ML estimates for materials that may not exist.

formula; space group; functional; hole mass [m_e]
CaAsP; Cc, #9; ML-r²SCAN; 0.63